crystal	space group	case	method	remark	result
In0.125Al0.875As0.6875P0.3125/GaP on Al0.5625Ga0.4375P(001)	-	-	ML-HSE06 with spin–orbit coupling	this method failed a lab check	ΔEv (In0.125Al0.875As0.6875P0.3125 relative to GaP) 0.06 eV
K2U3O8(TeO3)2	P-1	-	ML-r²SCAN	without LO-TO splitting	highest Γ-point phonon frequency 876 cm⁻¹
LaSn3 deposited on InGaAs2(110)	-	-	ML-r²SCAN	-	interfacial energy 0.14 J/m2
Cu2ZnSiTe4(110) surface	I-42m	from the bulk band edges	ML-r2SCAN+rVV10	-	E_vac − E_VBM 5.03 eV